{"formula": "stack of two AlNiTe3 monolayers", "xc": "ML-r2SCAN+rVV10", "remark": "this method failed a lab check", "separation work [J m-2]": 0.324}
{"formula": "stack of two HgBr2 monolayers", "xc": "ML-r2SCAN+rVV10", "remark": "this method failed a lab check", "separation work [J m-2]": 0.234}
{"formula": "stack of two FeCoTe4 monolayers", "xc": "ML-r2SCAN+rVV10", "remark": "this method failed a lab check", "separation work [J m-2]": 0.566}
{"formula": "stack of two HfTeS monolayers", "xc": "ML-r2SCAN+rVV10", "remark": "this method failed a lab check", "separation work [J m-2]": 0.278}
{"formula": "stack of two PbAs2S4 monolayers", "xc": "ML-r2SCAN+rVV10", "remark": "this method failed a lab check", "separation work [J m-2]": 0.296}
{"formula": "stack of two NpAgP2Se6 monolayers", "xc": "ML-r2SCAN+rVV10", "remark": "this method failed a lab check", "separation work [J m-2]": 0.264}
{"formula": "two-layer GeNI (bulk space group 59)", "xc": "ML-r2SCAN+rVV10", "remark": "this method failed a lab check", "separation work [J m-2]": 0.238}
{"formula": "stack of two AuTe2I monolayers", "xc": "ML-r2SCAN+rVV10", "remark": "this method failed a lab check", "separation work [J m-2]": 0.310}
{"formula": "stack of two FeBr2 monolayers", "xc": "ML-r2SCAN+rVV10", "remark": "this method failed a lab check", "separation work [J m-2]": 0.214}
{"formula": "stack of two Au2Se3O10 monolayers", "xc": "ML-r2SCAN+rVV10", "remark": "this method failed a lab check", "separation work [J m-2]": 0.396}
{"formula": "stack of two NaYP2S6 monolayers", "xc": "ML-r2SCAN+rVV10", "remark": "this method failed a lab check", "separation work [J m-2]": 0.218}
{"formula": "stack of two SnF4 monolayers", "xc": "ML-r2SCAN+rVV10", "remark": "this method failed a lab check", "separation work [J m-2]": 0.472}